ML estimates for real and hypothetical materials (not simulated directly).

Compound	Space group	Theory	Result
orthorhombic Pd2AuF11	Ibam, orthorhombic	ML-r²SCAN+rVV10	hole mass 9.8 m_e
tetragonal SrPr2ZnS5	I4/mcm, tetragonal	ML-r²SCAN	hole mass 0.79 m_e
triclinic Cr2Se2SO12	P-1, triclinic	ML-r²SCAN+U	hole mass 11.0 m_e
Zn2HgSe3	Cc	ML-r²SCAN+rVV10	hole mass 0.63 m_e
Na17Fe6AgGe2O22	C2/c	ML-r²SCAN+U	hole mass 17.0 m_e
orthorhombic Sr2MgSnSe5	Cmc21, orthorhombic	ML-r²SCAN+rVV10	hole mass 1.29 m_e
rhombohedral KMg2(BO3)Cl2	R32, rhombohedral	ML-r²SCAN	hole mass 4.5 m_e
tetragonal BaWO4	I41/a, tetragonal	ML-r²SCAN	hole mass 4.8 m_e
rhombohedral NaLuS2	R-3m, rhombohedral	ML-r²SCAN+rVV10, without spin-orbit coupling, averaged at 300 K, over all directions	direction-averaged hole mass 0.91 m_e
monoclinic C14H9BrN2	P21, monoclinic	ML-r²SCAN+rVV10	hole mass 6.3 m_e
monoclinic SrCo3O(AsO4)3	P21/m, monoclinic	ML-r²SCAN+U	hole mass 7.0 m_e
monoclinic BiGeSe4	C2/c, monoclinic	ML-r²SCAN+rVV10	hole mass 1.29 m_e
monoclinic Ba2MgO3	C2/c, monoclinic	ML-r²SCAN	hole mass 4.5 m_e
monoclinic In8Te12S3	C2/c, monoclinic	ML-r²SCAN+rVV10	hole mass 1.48 m_e
orthorhombic CeTeF	Pnma, orthorhombic	ML-r²SCAN+rVV10	hole mass 10.4 m_e
triclinic AgH15C14S2N2O6	P1, triclinic	ML-r²SCAN+rVV10	hole mass 7.2 m_e